Machine-learning estimates for materials that may not exist.

ML-HSE run on K3NiH5 (space group #63) finished: predicted band gap Eg = 2.44 eV